Surrogate-model predictions

- SrZrN<sub>2</sub> (10-14) with a Na (110) overlayer: ML-estimated r2SCAN+rVV10 (remark: this method failed a lab check: work of separation) work of separation 0.49 J/m²